Surrogate-model predictions

compound & theory & remark & work of separation [J/m2] \\
\hline
P63/mmc NiSb(0001) on Fm-3m LaH2(111) & estimated r²SCAN+rVV10 & - & 2.99 \\
TaB$_2$(10$\bar{1}$1) on CuAlSe$_2$(101) & estimated r²SCAN+rVV10 & this method failed a lab check: work of separation & 1.04 \\
Ta$_2$N(11$\bar{2}$$\bar{1}$) on Th$_3$P$_4$(110) & estimated r²SCAN+rVV10 & this method failed a lab check: work of separation & 2.56 \\
InSb(110) on Cu$_2$CdSnTe$_4$(101) & estimated r²SCAN+rVV10 & - & 0.74 \\
V(110) on MgNb$_2$O$_6$(100) & estimated r²SCAN+rVV10 & this method failed a lab check: work of separation & 2.75 \\
P63/mmc Nb2GaC(0001) on Pnma Cs2S(100) & estimated r²SCAN+rVV10 & this method failed a lab check: work of separation & 0.66 \\
Ag$_3$AsS$_3$(11$\bar{2}$0) on TiO$_2$(110) [P4$_2$/mnm] & estimated r²SCAN+rVV10 & - & 0.58 \\
Ba$_2$ZnN$_2$(101) on TeO$_3$(11$\bar{2}$0) & estimated r²SCAN+rVV10 & - & 1.65 \\
hexagonal ZnS(0001)A on Ge$_2$Sb$_2$Te$_5$(0001) & estimated r²SCAN+rVV10 & - & 0.29 \\
cubic GaN(110) on SrTiO$_3$(110) & estimated r²SCAN+rVV10 & - & 1.58 \\
TiN(100) on NdMg$_2$(100) & estimated r²SCAN+rVV10 & - & 1.69 \\
TmIn$_3$(110) on ScB$_{12}$(110) & estimated r²SCAN+rVV10 & - & 2.61 \\